ordered Sb0.5As0.5Pd (Cmcm) was studied in ML-r²SCAN, where its rms electron group velocity at E_F equals 6.83 ×10⁵ m/s.